Task: estimate the ML-r2SCAN result for TaCoBaO$_5$ in C2/c.
Answer: mean electron mass 13 electron masses

Q: What does ML-r2SCAN give for AlYO$_2$S in P4mm?
A: The mean electron mass is 0.5 electron masses.

Task: estimate the ML-r2SCAN+rVV10 result for SrHPO$_3$·H$_2$O in P2$_1$/c.
Answer: mean electron mass 1.7 electron masses

Task: estimate the ML-r2SCAN result for RaAl(BO3)F2 in P-62c.
Answer: mean electron mass 0.4 electron masses

Q: What does ML-r2SCAN+rVV10 give for SnAlLiS$_4$ in Cc?
A: The mean electron mass is 0.7 electron masses.

Task: estimate the ML-r2SCAN result for Ag$_3$KSe$_2$ in Fd$\bar{3}$m.
Answer: mean electron mass 0.24 electron masses

Q: What does ML-r2SCAN+rVV10 give for ReCs$_2$I$_6$ in Fm$\bar{3}$m?
A: The mean electron mass is 1.2 electron masses.

Task: estimate the ML-r2SCAN result for Lu$_2$Pr$_3$Si$_2$S$_9$Cl$_5$ in P1.
Answer: mean electron mass 2.3 electron masses

Q: What does ML-r2SCAN+U give for VPuNaF$_6$ in P$\bar{3}$1c?
A: The mean electron mass is 29 electron masses.

Q: What does ML-r2SCAN+rVV10 give for ZnCsBrCl$_2$ in Pnma?
A: The mean electron mass is 0.4 electron masses.

Q: What does ML-r2SCAN+U+rVV10 give for WNa$_3$I$_7$ in Cm?
A: The mean electron mass is 3 electron masses.

Task: estimate the ML-r2SCAN+rVV10 result for In$_2$AgCsCl$_8$ in R$\bar{3}$.
Answer: mean electron mass 0.5 electron masses

Q: What does ML-r2SCAN+rVV10 give for Ho2Th4NpS13 in Pbcm?
A: The mean electron mass is 5 electron masses.

Task: estimate the ML-r2SCAN result for Na$_3$Se$_4$ in C2.
Answer: mean electron mass 0.5 electron masses

Task: estimate the ML-r2SCAN result for MnLi$_5$F$_8$ in Cmmm.
Answer: mean electron mass 19 electron masses

Q: What does ML-r2SCAN give for KAu3Hf2O6 in C2/m?
A: The mean electron mass is 0.6 electron masses.

Task: estimate the ML-r2SCAN+rVV10 result for PaCu$_2$Rb$_2$Se$_4$ in C2/m.
Answer: mean electron mass 4 electron masses

Task: estimate the ML-HSE06 + SOC result for K2Zn3S4 in Ibam.
Answer: mean electron mass 0.3 electron masses

Q: What does ML-r2SCAN give for Ca4As2O in I4/mmm?
A: The mean electron mass is 0.3 electron masses.

Task: estimate the ML-r2SCAN+rVV10 result for InFSe in Cm.
Answer: mean electron mass 0.27 electron masses

Q: What does ML-r2SCAN+rVV10 give for C$_{11}$H$_{12}$N$_2$O$_3$S in P$\bar{1}$?
A: The mean electron mass is 7 electron masses.

Task: estimate the ML-r2SCAN+rVV10 result for MnBaRbS$_4$ in P2$_1$/m.
Answer: mean electron mass 1.5 electron masses

Q: What does ML-r2SCAN give for TiAg$_8$Se$_6$ in Pna2$_1$?
A: The mean electron mass is 0.20 electron masses.

Task: estimate the ML-r2SCAN+rVV10 result for CrSe3 in C2/c.
Answer: mean electron mass 0.9 electron masses